Rough figures, taken from calculations and perturbed at random

Compound & Symmetry & System & Method & Remark & Result \\
\hline
InP & F-43m & Mg_In-V_In pair with charge -4, zinc-blende & approximate HSE06 & The guest and the vacancy have formal charges of one sign, so they may repel, and be kept together only by the definition; In r2SCAN a form with the empty site further from the guest, or the host further rearranged, lies up to 0.2 eV below the lowest compact form & long-range migration barrier (in all three dimensions) 1.65 eV \\
La2O3 & P-3m1 & O-site N with an adjacent O vacancy in charge state +1, hexagonal & approximate r2SCAN & - & migration enthalpy (within the (0 0 1) plane) 0.79 eV \\
beta-Ga2O3 & C2/m & Li on Ga's site & approximate HSE06 & - & ε(-1/-2) above the valence band maximum 1.4 eV \\
GeO2 & P3121 & +1 state of Cl_int, α-quartz & approximate HSE06 & - & diffusion barrier (along [0 0 1]) 1.34 eV \\
α-Al2O3 & - & H on interstitial sites, q = -1 & approximate HSE06 & - & activation energy for migration (in all three dimensions) 1.24 eV \\
quartz (SiO2) & P3221 & nearest-neighbor pair of Sn at a Si site and substitutional B on the Si sublattice & approximate HSE06 & the host may rearrange around B_Si–Sn_Si(+1) & defect-pair binding energy for B_Si(+1) + Sn_Si(0) → B_Si–Sn_Si(+1) 0.93 eV \\
bulk 2H-MoS2 & - & substitutional Se on the S site directly beside the N-on-S substitution & approximate HSE06 & N_S–Se_S(-1) has its parts in two layers & ε(0/-1) referenced to the valence band edge -0.08 eV \\
HfO2 & Pca21 & N_O-V_O complex & approximate HSE06 & a level of N_O–v_O may be missing & 0/-1 level below the conduction band minimum 1.76 eV \\